Estimates, from a fitted model

For each compound: ML-estimated index of refraction; ML-estimated atomic volume [Å³]; ML-estimated melting point [kelvin]; ML-estimated highest phonon frequency [THz]
Dy3SiN4F is 2.40 12.79 2230 28
Bi1 Br6 Cs2 K1 is 1.87 39.8 912 5.3
EuSCl is 2.31 23.4 1362 9.0
Ce6GaH3N6 is 2.83 14.85 1774 35
Lu4 O12 Zr3 is 2.05 12.67 2662 24
K2Ca2Cr3O12 is 1.82 15.57 1132 29
Na2Zn2P3NO9 is 1.62 12.21 1169 37
Cl1 Eu1 O3 W1 is 2.06 16.93 1365 23
Cs1 F3 H9 O3 P1 is 1.41 11.77 382 82
Al2 H8 I6 Pd1 is 1.90 25.3 410 60
Fe1 La1 Te3 is 3.86 27.6 1341 6.0
Cd1 Cl14 Cs4 Hf2 is 1.70 30.4 1064 9.9
niobium tetrafluoride is 1.57 13.27 790 19
Ge2 In1 Li1 O6 is 1.80 11.93 1658 27